{"compound": "CsRbPbS₃", "space_group": "P1̄", "method": "ML-HSE06", "electronic dielectric constant": 3.86}